Machine-learning estimates, not calculations

Q: What does surrogate r2SCAN+rVV10 give for I4/mcm Ta2Si(211) on Pnnm Ti2Se(010)?
A: The separation work is 3.28 J m⁻².

Q: What does surrogate r2SCAN+rVV10 give for CuZn(110) on ZnF2(100) (rutile structure) (remark: this method has passed no lab check, and failed one on pairs that react)?
A: The ideal work of separation (W_sep) is 0.39 J m⁻².

Q: What does surrogate r2SCAN+rVV10 give for Ir(100) (Fm3̄m) covered by Y₄C₅(010) (Pbam)?
A: The separation work is 4.43 J m⁻².

Task: estimate the surrogate r2SCAN+rVV10 result for ScGe₂(010) (Cmcm) covered by NbIr₃(110) (Pm3̄m).
Answer: separation work 4.96 J m⁻²

Task: estimate the surrogate r2SCAN+rVV10 result for Ta₂C(0001) (P3̄m1) covered by NbIr₃(100) (Pm3̄m).
Answer: separation work 6.98 J m⁻²

Q: What does surrogate r2SCAN+rVV10 give for P63/mmc Ti2AlN(0001) on Pbca ZnAs(010) (remark: this method failed a lab check: work of separation)?
A: The separation work is 3.4 J m⁻².

Q: What does surrogate r2SCAN+rVV10 give for TaN(101̄1) (P6̄m2) covered by ScRh₃(100) (Pm3̄m)?
A: The separation work is 5.13 J m⁻².

Task: estimate the surrogate r2SCAN+rVV10 result for P6/mmm ZrB2(11-20) on Pm-3m PdCu3(100).
Answer: separation work 4.06 J m⁻²

Q: What does surrogate r2SCAN+rVV10 give for Fd-3m YRh2(110) on I-42d AgInSe2(110) (remark: this method failed a lab check: work of separation)?
A: The separation work is 2.15 J m⁻².

Task: estimate the surrogate r2SCAN+rVV10 result for LaCuOS(001) (P4/nmm) covered by MgAg(111) (Pm3̄m) (remark: this method failed a lab check: work of separation).
Answer: separation work 1.89 J m⁻²

Task: estimate the surrogate r2SCAN+rVV10 result for Pm-3m TiRe(100) on I4/mcm Ta2Si(211).
Answer: separation work 5.6 J m⁻²

Task: estimate the surrogate r2SCAN+rVV10 result for Fddd TiGe2(001) on P63/mmc Hf2S(0001).
Answer: separation work 3.77 J m⁻²